Calculated results with some random noise added

approximate r2SCAN run on Al, O_i, fcc finished: long-range migration barrier (in all three dimensions) = 1.28 eV